Properties predicted by machine learning for possibly hypothetical materials.

- LaEuH6 (P3): ML-DFT-r2SCAN estimated energy gap 0.07 eV
- amorphous Si23Ge19Se58: ML-r²SCAN+D3 (remark: a learned potential made the glass) estimated gap without tail states 1.93 eV
- a-LaSiSrON (21.4 at.% La, 10.1 at.% Si, 8.9 at.% Sr, 56 at.% O and 3.6 at.% N): ML-DFT-r2SCAN (remark: a learned potential made the glass) static relative permittivity 18.3
- amorphous aluminum tantalum tin oxide (Ta/(Al+Ta+Sn) = 0.37, Sn/(Al+Ta+Sn) = 0.24): ML-DFT-r2SCAN (remark: a learned potential made the glass) static relative permittivity 13.2